Estimates for ideal, clean interfaces

| Crystal | Method | Remark | Result |
|---|---|---|---|
| cubic PrB6(111)/fcc Al(111) junction | ML-r²SCAN+rVV10 | - | work of interfacial separation 1.38 J/m2 |
| Pb(001) on Li2O(110) (antifluorite structure) | ML-r²SCAN+rVV10 | this method failed a lab check: a work of adhesion's change between two substrates | work of separation (WoS) 0.46 J/m2 |